Note: every value here is a machine-learned estimate of the named method's result; none was calculated or measured. Some random noise has been added.

Evaluating the binding energy (neutral pair relative to its separate neutral parts, positive if bound) for P on the Ti sublattice adjacent to the C-on-O substitution in tetragonal SrTiO3 with estimated HSE06 gives 3.2 eV.
If estimated HSE06 is used for the 1NN complex of substitutional N on the O site with an empty Hf lattice site in HfZrO4 (Pc) (remark: all defects neutral), the resulting defect-defect binding energy is 2.5 eV.
Turning to Pd at an interstitial site and the Te_O substitutional defect on neighbouring sites in polar orthorhombic HfO2, the estimated HSE06 binding energy (drop in energy from two distant neutral defects to one neutral pair) amounts to 1.3 eV.
For an extra Pt atom between lattice sites directly beside an extra Sc atom between lattice sites in bulk 2H-WSe2 (remark: all defects neutral), we find the estimated HSE06 defect-defect binding energy to be 0.75 eV.
Here the pair binding strength (energy by which the neutral pair lies below its separate neutral constituents) for Ba occupying one Mg site and Hf on the Mg sublattice in adjacent positions in the rock-salt MgO lattice is given by estimated HSE06 as 0.7 eV.
The value we adopt for the estimated HSE06 complex binding energy (sum of the two neutral formation energies minus that of the neutral pair) of a pair of adjacent defects in monolayer WS2 comprising a single B adatom and Mo occupying one W site is 1.63 eV.
The estimated HSE06 data give the binding energy for the Si-on-S substitution adjacent to Te occupying one S site in ZnS (F-43m) (remark: all defects neutral) as 0.8 eV.
The table lists the estimated HSE06 pair binding strength (energy by which the neutral pair lies below its separate neutral constituents) for a complex of interstitial B and interstitial Ni at nearest-neighbour separation in TiO2 (I41/amd) as -0.4 eV.
The estimated HSE06 functional places the binding energy (cost of moving the two defects far apart, all species neutral) for the first-neighbour pair formed by the B_Mo substitutional defect and an interstitial Zr atom in MoS2 (P63/mmc) at about 3.9 eV.
The binding energy (cost of moving the two defects far apart, all species neutral) obtained with estimated HSE06 for P occupying one W site and the Cd_W substitutional defect side by side in monolayer WS2 is about 1.5 eV.
Our estimated HSE06 estimate of the binding energy (separated minus paired, all defects neutral) for substitutional Fe on the Si site and the Sb_Si substitutional defect in adjacent positions in the Si3N4 lattice is 4.8 eV.
Based on estimated HSE06, the pair binding energy (neutral charge states, negative if unbound) for β-Si3N4 containing interstitial Na and a single O interstitial as nearest neighbours is estimated at 3.50 eV.
